Surrogate-model predictions

| Compound | Symmetry | System | Method | Remark | Result |
|---|---|---|---|---|---|
| sapphire (Al2O3) | - | Be_{Al}-Fe_{Al} complex | surrogate HSE06 | shallow levels aren't counted | (+2/+1) level relative to the valence band maximum 0.39 eV |
| tungstenite (WS2) | P63/mmc | Sn_{W}-Ta_{W} complex | ML-predicted HSE06 | shallow levels aren't counted | (-2/-3) level relative to the valence band maximum 1.07 eV |
| zinc-blende GaP | F-43m | C on P's site next to Zn on Ga's site | ML-estimated HSE06 | shallow levels aren't counted | (0/-1) level's depth below the conduction band minimum 2.23 eV |
| m-ZrO2 | - | Cl_{i}-F_{i} complex | surrogate HSE06 | - | E_bind for (Cl_{i}-F_{i})[+2] from Cl_{i}[+1] + F_{i}[+1] (positive = bound) 1.11 eV |
| monoclinic HfO2 | - | Al_{Hf}-Br_{O} complex | surrogate HSE06 | - | E_bind for (Al_{Hf}-Br_{O})[+4] from Al_{Hf}[+1] + Br_{O}[+3] (positive = bound) 2 eV |
| ordered Hf0.5Zr0.5O2 | Pc | Ca_{Zr}-K_{i} complex, atomically ordered alloy | estimated HSE06 | - | E_bind for Fermi energy at mid-gap (positive = bound) 0.59 eV |
| BeO | P63mc | Na migration by the vacancy mechanism, wurtzite, on Be's site, paired with a vacancy of Be, charge -3 | ML-estimated r²SCAN | - | migration barrier 2.54 eV |
| GaN | P63mc | S migration by the interstitial mechanism, wurtzite, charge +2 | ML-predicted r²SCAN | - | migration barrier 1.28 eV |